RbLiIrCl6 [P312, #149] by ML-r2SCAN+rVV10 => in-plane (ab) hole effective mass 6.6 mₑ
SrV2F12 [P-4m2, #115] by ML-r2SCAN+rVV10 => in-plane (ab) hole effective mass 11.7 mₑ
C12H36Cl2Sb4W [I-42m, #121] by ML-r2SCAN+rVV10 => in-plane (ab) hole effective mass 14.6 mₑ
RbSbF6 [P42/mcm] by ML-r2SCAN => in-plane (ab) hole effective mass 10.9 mₑ